Surrogate-model predictions

## orthorhombic Pd7Se4 (110) on a rhombohedral RbLaSe2 (10-14) substrate
surrogate r2SCAN+rVV10 results
remark: this method failed a lab check: work of separation
work of separation W_sep: 0.92 J m⁻²

## Pm-3m YPt3(100) on P-6m2 MoP(10-11)
surrogate r2SCAN+rVV10 results
work of separation W_sep: 4.02 J m⁻²

## P63/mmc Be(10-11) on Fm-3m TiN(100)
surrogate r2SCAN+rVV10 results
work of separation W_sep: 1.92 J m⁻²

## B2 LiTl (100) on a cubic LaTe (100) substrate
surrogate r2SCAN+rVV10 results
work of separation W_sep: 0.9 J m⁻²